Calculated results with some random noise added

approximate DFT (r2SCAN) predicts that migration of the C_O–Vac_O pair in garnet Al₅Y₃O₁₂ (neutral charge state) has an Em (3D) of 2.66 eV.
approximate hybrid DFT (HSE06) gives the Al-F pair (AlSi–FO) in zircon-type ZrSiO₄ a binding energy of the complex (Al_Si⁰ + F_O⁺ -> (Al_Si–F_O)⁺, energy released on pairing) of 0.97 eV.
approximate DFT (r2SCAN) predicts that migration of the Hf_Al–Vac_Al pair in zinc-blende AlAs (2- charge state) has an Em (3D) of 1.59 eV.
approximate hybrid DFT (HSE06) gives F on O's site next to interstitial H in θ-Al2O3 (C2/m) a binding energy of the complex (F_O⁺ + Hᵢ⁻ -> (F_O–Hᵢ)⁰, energy released on pairing) of 1.1 eV.